Q: What does ML-r2SCAN meta-GGA give for Co5NiRh6 (Cmmm)?
A: The free-carrier plasma frequency is 5.70 eV.

Task: estimate the ML-r²SCAN+rVV10 result for tetragonal Cs4CuCl5 (I4/mmm).
Answer: m_h* 6.8 m_e

Q: What does ML-r²SCAN+rVV10 give for the (0001) surface of Ga2S3 (P-3m1)?
A: The E_vac − E_VBM is 6.65 eV.

Q: What does ML-r2SCAN meta-GGA give for N dissolved in Ru at 600 K?
A: The grain-boundary segregation free energy ΔG_seg is -1.14 eV.

Q: What does ML-r2SCAN meta-GGA give for the (110) surface of MnHf2MoN2 (P4mm)?
A: The surface energy is 1.96 J m⁻².

Q: What does ML-r²SCAN+rVV10 with HSE06 band edges give for Se-site Br (Br_Se) in monoclinic CaTeSe2 (Pm) (remark: further charges may be stable)?
A: The (1+/0) defect level above the top of the valence band is 0.83 eV.

Task: estimate the ML-r2SCAN meta-GGA result for monoclinic CaRuN3 (P2/m).
Answer: estimated E_gap 0.00 eV

Task: estimate the ML-r²SCAN with HSE06 band edges result for ScAs on InGaAs2(110) (remark: this method failed a lab check).
Answer: Schottky barrier Φ_n 0.01 eV